Estimates from a network trained on simulations for possibly hypothetical materials (not first-principles results)

crystal  symmetry  functional  Drude plasma energy ħΩ_p [eV]
CaPdSb2  Cmcm  ML-r2SCAN meta-GGA  4.29
Ta3Ti2Nb3Al6Pt2  Pmmm  ML-r2SCAN meta-GGA  2.73
CaAg5Pd2  Immm  ML-r2SCAN meta-GGA  5.52
La4Si3Ni4Ge9  I4mm  ML-r2SCAN meta-GGA  3.44
SrNiSn2  Cmcm  ML-r2SCAN meta-GGA  4.32
CaNi4P3  P4/mmm  ML-r2SCAN meta-GGA  4.69
Ir5NiY6  Cmmm  ML-r2SCAN meta-GGA  3.97
Al16Ga8Rh3Sc6  P31c  ML-r2SCAN meta-GGA  2.61
Ta4In2N  Pbam  ML-r2SCAN meta-GGA  3.25
FePt9Ta2  P4/mmm  ML-r2SCAN meta-GGA  2.01
CuGa2LaPd  P4/nmm  ML-r2SCAN meta-GGA  4.58
Sc5Pd6In  Immm  ML-r2SCAN meta-GGA  4.53
Fe36Sc28TaZn14  Fddd  ML-r2SCAN meta-GGA  2.00
IrLa2Mg4Rh  Amm2  ML-r2SCAN meta-GGA  3.08
Zr6PdBa2  P-62m  ML-r2SCAN meta-GGA  2.25
Ta10Ga6B  P-31m  ML-r2SCAN meta-GGA  2.96
Sr3TlSn2O9  P-3m1  ML-r2SCAN meta-GGA  1.50
Nb2OsB2  P4/mbm  ML-r2SCAN meta-GGA  3.85
FeIn2Zr6  P-62m  ML-r2SCAN meta-GGA  2.88
AcBiGa2  P63/mmc  ML-r2SCAN meta-GGA  2.95
Ga5InSr5  P-6m2  ML-r2SCAN meta-GGA  2.53
Ba2Cu3PtSn4  P-4m2  ML-r2SCAN meta-GGA  4.68
Ag5MgY6  P-4  ML-r2SCAN meta-GGA  3.45
Ag4Bi3GaIn4  P-3m1  ML-r2SCAN meta-GGA  5.39